Task: estimate the ML-DFT-r2SCAN result for the CaCd4O5 (310) surface [I4/m].
Answer: ionization potential (IP) 4.73 eV

Task: estimate the ML-r2SCAN+rVV10 result for the Sb2SiSe5 (100) surface [Cmc21].
Answer: ionization potential (IP) 5.65 eV

Q: What does ML-r2SCAN+rVV10 give for the tetragonal spinel Zn2GeO4 (110) surface?
A: The ionization potential (IP) is 6.32 eV.

Q: What does ML-r2SCAN+rVV10 give for the Gd3S2I5 (01-12) surface [R32]?
A: The ionization potential (IP) is 6.51 eV.

Q: What does ML-r2SCAN+rVV10 give for the (100) surface of AlB15Se16 [Cm]?
A: The ionization potential (IP) is 5.39 eV.

Task: estimate the ML-r2SCAN+D4 result for the (20-1) surface of KSe2 [C2/m].
Answer: ionization potential (IP) 4.25 eV

Task: estimate the ML-r2SCAN+rVV10 result for the K2O (0001) surface [P-3m1].
Answer: ionization potential (IP) 1.60 eV

Task: estimate the ML-r2SCAN+rVV10 result for the MgZnBi2S6 (0001) surface [P-31c].
Answer: ionization potential (IP) 6.25 eV